Estimated by a model fitted to DFT

Crystal & System & Functional & Remark & Trap depth Ec − Et (+1/0) [eV] \\
\hline
baddeleyite-type HfO2 & F-As pair (F_i–As_Hf) & estimated HSE06 & shallow levels aren't counted & 4.73 \\